Estimated by a model fitted to DFT

ML-r2SCAN+rVV10 predicts that hafnium diboride (11-20) (P6/mmm) grown on Ba2PdF6(111) (Cmce) (remark: this method failed a lab check: work of separation) has a work of separation of 1.55 J/m².
ML-r2SCAN+rVV10 predicts that tantalum disilicide (0001) (P6422) grown on vanadium(100) (Im-3m) has a work of separation of 4.62 J/m².
ML-r2SCAN+rVV10 gives Bi12GeO20(100) (I23) grown on potassium hexachlorostannate (100) (Fm-3m) a work of separation of 0.32 J/m².
ML-r2SCAN+rVV10 gives P6/mmm AlB2(10-11) on R-3m CaGa2As2(11-20) (remark: this method failed a lab check: work of separation) a work of separation of 1.17 J/m².